Approximate values from a learned model for known or invented materials (not first-principles results).

With ML-r2SCAN+D3, we obtain for amorphous Ta–Ge–Te (28 at.% Ta, 23 at.% Ge and 49 at.% Te) (remark: a learned potential made the glass) an estimated bandgap without tail states of 1.5 eV.
With ML-r2SCAN+D3, we obtain for amorphous As29Se71 (remark: a learned potential made the glass) an estimated bandgap without tail states of 1.6 eV.
Calculations on amorphous As69La27Sc4 oxide with ML-r2SCAN (remark: a learned potential made the glass) yield an estimated band gap including tail states of 3.6 eV.
Calculations on amorphous Al–Ga–Ge–Te (12 at.% Al, 4 at.% Ga, 25 at.% Ge and 59 at.% Te) with ML-r2SCAN+D3 (remark: a learned potential made the glass) yield an estimated bandgap without tail states of 1.1 eV.
Calculations on amorphous Ga–Ge–Te–Se (12 at.% Ga, 32 at.% Ge, 13 at.% Te and 43 at.% Se) with ML-HSE06 (remark: a learned potential made the glass) yield an estimated bandgap without tail states of 1.8 eV.
With ML-HSE06, we obtain for amorphous Ge–Si–Se–S (22 at.% Ge, 8 at.% Si, 22 at.% Se and 48 at.% S) (remark: a learned potential made the glass) an estimated bandgap without tail states of 2.9 eV.
Calculations on amorphous Si0.57Ta0.23Y0.13Ti0.07Ox with ML-r2SCAN (remark: a learned potential made the glass) yield an estimated band gap including tail states of 3.6 eV.
Calculations on amorphous As46Y38Ti16 oxynitride with 22% N with ML-HSE06 (remark: a learned potential made the glass) yield an estimated band gap including tail states of 3.5 eV.
Calculations on amorphous Mg0.54Si0.33Sr0.13Ox with ML-r2SCAN (remark: a learned potential made the glass) yield an estimated band gap including tail states of 4.1 eV.
Calculations on amorphous Ge–As–Te–Se (17 at.% Ge, 13 at.% As, 34 at.% Te and 36 at.% Se) with ML-r2SCAN+D3 (remark: a learned potential made the glass) yield an estimated bandgap without tail states of 1.3 eV.
Calculations on amorphous Si-Sc-Al-O-N (cation ratio Si:Sc:Al = 63:29:8, N/(N+O) = 0.35) with ML-r2SCAN (remark: a learned potential made the glass) yield an estimated band gap including tail states of 3.1 eV.
With ML-HSE06, we obtain for amorphous Si0.51Ta0.49Ox (remark: a learned potential made the glass) an estimated band gap including tail states of 5.1 eV.
With ML-HSE06, we obtain for amorphous Sc0.38Al0.26La0.25Si0.11Ox (remark: a learned potential made the glass) an estimated band gap including tail states of 5.4 eV.
With ML-HSE06, we obtain for amorphous Y49Si33Al18 oxide (remark: a learned potential made the glass) an estimated band gap including tail states of 5.5 eV.
Calculations on amorphous Si68Al26Sc6 oxynitride with 14% N with ML-r2SCAN (remark: a learned potential made the glass) yield an estimated band gap including tail states of 3.6 eV.
With ML-r2SCAN, we obtain for amorphous Al0.66La0.19Si0.15Ox (remark: a learned potential made the glass) an estimated band gap including tail states of 4.2 eV.
With ML-r2SCAN, we obtain for amorphous Si86Ta14 oxynitride with 7% N (remark: a learned potential made the glass) an estimated band gap including tail states of 3.2 eV.
With ML-HSE06, we obtain for amorphous La59Si41 oxide (remark: a learned potential made the glass) an estimated band gap including tail states of 5.6 eV.
Calculations on amorphous Si-Mg-O-N (cation ratio Si:Mg = 63:37, N/(N+O) = 0.07) with ML-HSE06 (remark: a learned potential made the glass) yield an estimated band gap including tail states of 4.8 eV.
Calculations on amorphous Al–As–S (15 at.% Al, 23 at.% As and 62 at.% S) with ML-r2SCAN+D3 (remark: a learned potential made the glass) yield an estimated bandgap without tail states of 2.1 eV.
With ML-HSE06, we obtain for amorphous Si47Ta43Al10 oxynitride with 14% N (remark: a learned potential made the glass) an estimated band gap including tail states of 3.9 eV.
Calculations on amorphous La0.4Al0.38Si0.22Ox with ML-r2SCAN (remark: a learned potential made the glass) yield an estimated band gap including tail states of 4.3 eV.
Calculations on amorphous Ga–S (16 at.% Ga and 84 at.% S) with ML-HSE06 (remark: a learned potential made the glass) yield an estimated bandgap without tail states of 2.4 eV.
With ML-HSE06, we obtain for amorphous Si-Ti-Sc-O-N (cation ratio Si:Ti:Sc = 42:29:29, N/(N+O) = 0.24) (remark: a learned potential made the glass) an estimated band gap including tail states of 3.4 eV.
With ML-r2SCAN+D3, we obtain for amorphous As–Sb–S (6 at.% As, 17 at.% Sb and 77 at.% S) (remark: a learned potential made the glass) an estimated bandgap without tail states of 1.6 eV.
With ML-r2SCAN, we obtain for amorphous Si0.45Mg0.31Ta0.24Ox (remark: a learned potential made the glass) an estimated band gap including tail states of 4.0 eV.
With ML-HSE06, we obtain for amorphous Ga–Si–Se (15 at.% Ga, 6 at.% Si and 79 at.% Se) (remark: a learned potential made the glass) an estimated bandgap without tail states of 2.0 eV.
Calculations on amorphous As–Te–S (25 at.% As, 12 at.% Te and 63 at.% S) with ML-r2SCAN+D3 (remark: a learned potential made the glass) yield an estimated bandgap without tail states of 1.7 eV.
With ML-HSE06, we obtain for amorphous Si0.68Sc0.2La0.12Ox (remark: a learned potential made the glass) an estimated band gap including tail states of 5.7 eV.
Calculations on amorphous Al0.58Ta0.22Si0.2Ox with ML-HSE06 (remark: a learned potential made the glass) yield an estimated band gap including tail states of 5.1 eV.
Calculations on amorphous La44Si40Ta16 oxynitride with 39% N with ML-r2SCAN (remark: a learned potential made the glass) yield an estimated band gap including tail states of 2.9 eV.
Calculations on amorphous Al0.47La0.45Si0.08Ox with ML-HSE06 (remark: a learned potential made the glass) yield an estimated band gap including tail states of 5.3 eV.